* amorphous In42Al36Ge22 oxide: ML-r²SCAN (remark: a learned potential made the glass) dielectric constant κ (static) 11.6
* glassy 55.9SiO2·24.2Al2O3·19.9CaO: ML-r²SCAN (remark: a learned potential made the glass) dielectric constant κ (static) 6.63
* amorphous Ta29Ti28Hf26Ge17 oxide: ML-r²SCAN (remark: a learned potential made the glass) dielectric constant κ (static) 17.4
* glassy Si0.86Al0.14O0.445N0.99: ML-r²SCAN (remark: a learned potential made the glass) dielectric constant κ (static) 7.7
* glassy 62.6Ga2O3·37.4SiO2: ML-r²SCAN (remark: a learned potential made the glass) dielectric constant κ (static) 9.1
* glassy 38.4HfO2·13Al2O3·26SiO2·22.6ZrO2: ML-r²SCAN (remark: a learned potential made the glass) dielectric constant κ (static) 12.9
* amorphous Co38Si31B31 oxide: ML-r²SCAN (remark: a learned potential made the glass) dielectric constant κ (static) 5.91
* glassy (In2O3)0.675(ZnO)0.291(Ga2O3)0.034: ML-r²SCAN (remark: a learned potential made the glass) dielectric constant κ (static) 15.6
* glassy Al0.76Si0.15B0.09O0.941N0.423: ML-r²SCAN (remark: a learned potential made the glass) dielectric constant κ (static) 8.3
* glassy 49.6Al2O3·35.1BaO·12.2CaO·3.1B2O3: ML-r²SCAN (remark: a learned potential made the glass) dielectric constant κ (static) 9.9
* glassy Si0.63Ca0.37O0.867N0.509: ML-r²SCAN (remark: a learned potential made the glass) dielectric constant κ (static) 9.6
* glassy Si16C31H53 (at.%, ρ = 2.104 g/cm³): ML-r²SCAN (remark: a learned potential made the glass) dielectric constant κ (static) 5.65
* glassy In37Ge29Se34: ML-r²SCAN (remark: a learned potential made the glass) dielectric constant κ (static) 27.6
* glassy 50MgO·33.7SiO2·16.3Al2O3: ML-r²SCAN (remark: a learned potential made the glass) dielectric constant κ (static) 7.7
* glassy Al0.68Sc0.23Si0.09O0.618N0.618: ML-r²SCAN (remark: a learned potential made the glass) dielectric constant κ (static) 12.2
* glassy 59MgO·41HfO2: ML-r²SCAN (remark: a learned potential made the glass) dielectric constant κ (static) 14.8